{"formula": "CuCdCr₄Se₈", "sg": "F4̄3m, #216", "xc": "ML-DFT (r2SCAN)", "equivalent Debye temperature for the first phonon frequency moment [K]": 320}
{"formula": "Li2Pb2Te3", "sg": "R-3m", "xc": "ML-r2SCAN+rVV10", "equivalent Debye temperature for the first phonon frequency moment [K]": 226}
{"formula": "TaAl10Ga5O20", "sg": "R-3m", "xc": "ML-DFT (r2SCAN)", "equivalent Debye temperature for the first phonon frequency moment [K]": 833}
{"formula": "ordered AuInSe₀.₅S₁.₅", "sg": "C2, #5", "xc": "ML-r2SCAN+rVV10", "equivalent Debye temperature for the first phonon frequency moment [K]": 312}
{"formula": "LaGaNiC₂", "sg": "Immm, #71", "xc": "ML-DFT (r2SCAN)", "equivalent Debye temperature for the first phonon frequency moment [K]": 610}
{"formula": "GaReBPd", "sg": "Pnma, #62", "xc": "ML-DFT (r2SCAN)", "equivalent Debye temperature for the first phonon frequency moment [K]": 483}
{"formula": "NAs2", "sg": "P21/c", "xc": "ML-DFT (r2SCAN)", "equivalent Debye temperature for the first phonon frequency moment [K]": 590}
{"formula": "ordered Cs₀.₄Rb₂Na₀.₆YO₃", "sg": "Cmm2, #35", "xc": "ML-DFT (r2SCAN)", "equivalent Debye temperature for the first phonon frequency moment [K]": 397}
{"formula": "BaLiLuTe₃", "sg": "Cmcm, #63", "xc": "ML-r2SCAN+rVV10", "equivalent Debye temperature for the first phonon frequency moment [K]": 238}
{"formula": "HfAgSi₂", "sg": "P4/nmm, #129", "xc": "ML-DFT (r2SCAN)", "equivalent Debye temperature for the first phonon frequency moment [K]": 382}
{"formula": "LaSc₂AlS₆", "sg": "R3, #146", "xc": "ML-DFT (r2SCAN)", "equivalent Debye temperature for the first phonon frequency moment [K]": 409}
{"formula": "Tl₃Cd₂Ga₃Te₁₄", "sg": "Pna2₁, #33", "xc": "ML-r2SCAN+rVV10", "equivalent Debye temperature for the first phonon frequency moment [K]": 184}
{"formula": "Mg3Cr4(PO4)6", "sg": "P-1", "xc": "ML-r2SCAN+U", "equivalent Debye temperature for the first phonon frequency moment [K]": 980}
{"formula": "Ac₂ZrGe₃F₂₂", "sg": "I4̄2m, #121", "xc": "ML-DFT (r2SCAN)", "equivalent Debye temperature for the first phonon frequency moment [K]": 572}
{"formula": "Nb₁₀Si₆N", "sg": "C2/m, #12", "xc": "ML-DFT (r2SCAN)", "equivalent Debye temperature for the first phonon frequency moment [K]": 494}
{"formula": "ZnCrMnS4", "sg": "Imma", "xc": "ML-DFT (r2SCAN)", "equivalent Debye temperature for the first phonon frequency moment [K]": 432}